Machine-learning estimates, not calculations

Be(0001)/delafossite-structured PdCoO2(01−11) by ML-r2SCAN+rVV10 (remark: this method has passed no lab check, and failed one on pairs that react) -> interface separation energy 3.52 J/m²
β′-TaRu(101)/body-centered tetragonal In(101) by ML-r2SCAN+rVV10 -> work of separation per unit area 2.62 J/m²
cubic antiperovskite Ca3PN(110)/trigonal SiO2(10-11) by ML-r2SCAN+rVV10 -> work of separation per unit area 2.44 J/m²
tetragonal Ti5Si4(101)/orthorhombic Ag3PS4(100) by ML-r2SCAN+rVV10 (remark: this method failed a lab check: work of separation) -> work of separation per unit area 2.2 J/m²
WC-type ZrTe(10-10)/grossite CaAl4O7(110) by ML-r2SCAN+rVV10 (remark: this method failed a lab check: work of separation) -> work of separation per unit area 0.55 J/m²
Fe(110)/rutile-structured OsO2(101) by ML-r2SCAN+rVV10 (remark: this method has passed no lab check, and failed one on pairs that react) -> interface separation energy 3.88 J/m²
La(001) on InTaO4(010) (wolframite structure) by ML-r2SCAN+rVV10 (remark: this method failed a lab check: a work of adhesion's change between two substrates) -> interface separation energy 2.79 J/m²
perovskite LaRhO3(110)/tetragonal SnO2(101) by ML-r2SCAN+rVV10 -> work of separation per unit area 1.97 J/m²
I41md TaP(001) on R32 Ni3S2(01-12) by ML-r2SCAN+rVV10 -> work of separation per unit area 4.4 J/m²
cubic MgPd(111)/antiperovskite K3OI(100) by ML-r2SCAN+rVV10 (remark: this method failed a lab check: work of separation) -> work of separation per unit area 1.27 J/m²
orthorhombic Fe3Al2Si4(010)/TiO2(101) [I41/amd] by ML-r2SCAN+rVV10 (remark: this method failed a lab check: work of separation) -> work of separation per unit area 2 J/m²
cubic BaNbO3(100)/orthorhombic LaOS(111) by ML-r2SCAN+rVV10 (remark: this method failed a lab check: work of separation) -> work of separation per unit area 1.84 J/m²
Fd-3m YIr2(111) on F-43m HfPdSn(100) by ML-r2SCAN+rVV10 (remark: this method failed a lab check: work of separation) -> work of separation per unit area 3.35 J/m²
hexagonal Cd(0001)/hexagonal CdS(10-10) by ML-r2SCAN+rVV10 (remark: this method failed a lab check: work of separation) -> work of separation per unit area 0.61 J/m²
bcc Li(100)/orthorhombic K2S3(010) by ML-r2SCAN+rVV10 (remark: this method failed a lab check: work of separation) -> work of separation per unit area 1.71 J/m²
tetragonal Nb5Se4(100)/tetragonal MoO2(001) by ML-r2SCAN+rVV10 -> work of separation per unit area 0.58 J/m²
orthorhombic PtSi(011)/hexagonal WN(10-10) by ML-r2SCAN+rVV10 -> work of separation per unit area 1.5 J/m²
cementite-type Cr3C(010)/bcc Nb(110) by ML-r2SCAN+rVV10 -> work of separation per unit area 5.33 J/m²
P63/mmc WSe2(0001) on P4/nmm BaHI(001) by ML-r2SCAN+rVV10 -> work of separation per unit area 0.19 J/m²
Hf(0001)/VSi-terminated A15-structured V3Si(001) by ML-r2SCAN+rVV10 (remark: this method has passed no lab check, and failed one on pairs that react) -> interface separation energy 4.29 J/m²
hexagonal AlB2(0001)/SiC(110) [F-43m] by ML-r2SCAN+rVV10 (remark: this method failed a lab check: work of separation) -> work of separation per unit area 2.91 J/m²
hexagonal C(0001)/orthorhombic BaAu2P4(001) by ML-r2SCAN+rVV10 (remark: this method failed a lab check: work of separation) -> work of separation per unit area 0.31 J/m²
cubic VN(100)/rock-salt NaI(100) by ML-r2SCAN+rVV10 (remark: this method failed a lab check: work of separation) -> work of separation per unit area 0.34 J/m²
WC-type MoP(10-11)/CsCl-type ThTe(110) by ML-r2SCAN+rVV10 -> work of separation per unit area 2.65 J/m²